Estimated by a model fitted to DFT

Compound  Symmetry  System  Functional  Remark  Result
HfO2  Pca21  complex of substitutional N on the O site and a single N atom replacing O at nearest-neighbour separation  ML-predicted HSE06  shallow levels aren't counted  ε(+3/+2) referenced to the valence band edge 1.72 eV
cubic Sc2O3  -  complex of the Ag-on-Sc substitution and N substituting for O at nearest-neighbour separation  ML-HSE06  shallow levels aren't counted  E_C − ε(+1/0) 3.41 eV
bixbyite In2O3  -  Ge on In's site next to interstitial Cu  surrogate HSE06  shallow levels aren't counted  (+3/+2) level measured from the valence band maximum 1.11 eV
wurtzite AlN  -  H_i interstitial beside a Fe_Al substitution  ML-predicted HSE06  shallow levels aren't counted  thermodynamic +1/0 level above the valence band 1.98 eV
3C-SiC  -  single F atom replacing C with a vacant C site as its nearest neighbour  ML-HSE06  shallow levels aren't counted  +3/+2 thermodynamic level (from VBM) 0.99 eV
α-Al2O3  -  diffusing Sb interstitials with charge +1  ML-r2SCAN  -  rate-limiting migration barrier 2.01 eV
wurtzite GaN  -  complex of the Na interstitial and C occupying one Ga site at nearest-neighbour separation  ML-estimated HSE06  -  energy gain upon C_Ga(+1) + Na_i(+1) + 2 e⁻ → C_Ga–Na_i(0) 0.99 eV
alpha-quartz GeO2  P3121  interstitial H next to interstitial vanadium (V, which isn't a vacancy)  ML-DFT-HSE06  -  binding energy (positive if they attract) (H_i(+1) + vanadium_i(+1) → H_i–vanadium_i(+2)) -0.38 eV